ML estimates for known or invented materials (not calculations)

ML-r2SCAN run on rhombohedral La3ZnSc3S8 [R-3m] finished: plasma frequency ω_p = 3.3 eV